Please note that all values here are machine-learned estimates of the indicated method's results, not actual calculations or measurements. Some random noise has been added.

For reference, the ML-r2SCAN segregation energy per dopant atom for one Cu atom in an interstitial position at the Zr5Ge3/Si(001) interface (remark: an idealized interface) is about -3.3 eV.
In this work, the interfacial segregation energy for the Co interstitial placed at the NiGe-on-Si(111) interface (remark: an idealized interface) at the ML-r2SCAN level is -1.8 eV.
This section concerns the TaRh3 (relaxed from COD 1537859)/Si(001) heterointerface hosting Ge at a site normally held by Si (remark: an idealized interface), whose segregation energy (minimum dopant energy over interface sites minus its energy within the semiconductor) in ML-r2SCAN is about 0.0 eV.
We report the ML-r2SCAN best-site segregation energy (interface minus semiconductor interior) for the N_Ge substitutional defect at an interface site in the Gd3Si5/Ge(111) stack (remark: an idealized interface) as -1.97 eV.
For an extra Pd atom between lattice sites where Mo2C meets SiGe(001) (remark: an idealized interface), ML-r2SCAN gives the interfacial dopant segregation energy as -1.6 eV.
ML-r2SCAN predicts the best-site segregation energy for a single Sb atom replacing Si sitting between the TiB2 film and the Si(111) surface (remark: an idealized interface) to be -0.9 eV.
What does ML-r2SCAN give for the interfacial segregation energy (energy at the preferred interface site, taking the semiconductor interior as zero) of the Mo2C/SiGe(001) interface with interstitial Li (remark: an idealized interface)? about -1.21 eV.
ML-r2SCAN puts the interfacial dopant segregation energy for an interface between Tl (hcp) and SiGe(110) containing one C atom in place of a host Si atom (remark: an idealized interface) at -0.4 eV.
[ML-r2SCAN] The best-site segregation energy (interface minus semiconductor interior) for the Te_Ge substitutional defect at the interface of V3Si (A15) on Ge(110) (remark: an idealized interface) is -2.4 eV.
ML-r2SCAN puts the interface segregation energy for the Zr5Si3 (Mn5Si3 type)/Ge(110) heterointerface hosting substitutional N on the Ge site (remark: an idealized interface) at -2.8 eV.
The ML-r2SCAN functional places the solute segregation energy (energy with the dopant at its preferred interface site less that with it in the semiconductor) for Mg on Si(001) with the P_Si substitutional defect at the interface (remark: an idealized interface) at about -1.58 eV.
[ML-r2SCAN] The solute segregation energy (energy with the dopant at its preferred interface site less that with it in the semiconductor) for Bi occupying one Si site at the interface that Si(001) forms with ScRh (relaxed from COD 2310892) (remark: an idealized interface) is -1.0 eV.
Density functional theory with ML-r2SCAN puts the segregation energy (final minus initial energy as the dopant leaves the semiconductor interior for the best interface site) for P substituting for Ge at the plane of contact between Mo2B (relaxed from COD 1511240) and Ge(111) (remark: an idealized interface) at -1.5 eV.
With ML-r2SCAN, the best-site segregation energy for the Zr5Ge3/Si(111) interface with Pd at an interstitial site (remark: an idealized interface) is -1.8 eV.
Next is vanadium at an interstitial site in the interfacial region of amorphous Y2O3/Si(001) (remark: an idealized interface; a learned potential made the glass), where ML-r2SCAN puts the dopant segregation energy (best interface site relative to the semiconductor interior, negative if the interface is preferred) at about -0.2 eV.
Result for substitutional Al on the Si site at the buried interface of Mg (hcp)-covered SiGe(001) (remark: an idealized interface), ML-r2SCAN level, solute segregation energy (energy with the dopant at its preferred interface site less that with it in the semiconductor): -1.5 eV.
The table lists the ML-r2SCAN segregation energy (final minus initial energy as the dopant leaves the semiconductor interior for the best interface site) for Se on a host lattice site at the Ge(111) face beneath a layer of Ni2Si (remark: an idealized interface) as about -1.7 eV.
ML-r2SCAN puts the segregation energy (minimum dopant energy over interface sites minus its energy within the semiconductor) for the B-on-Si substitution placed at the HfN-on-Si(001) interface (remark: an idealized interface) at -0.7 eV.
